Estimates for ideal, clean interfaces

{"formula": "film of PtSb (10-10) (P6_3/mmc) on ZnSiAs2 (101) (I-42d)", "xc": "surrogate r²SCAN+rVV10", "remark": "this method failed a lab check: work of separation", "work of separation [J/m²]": 0.86}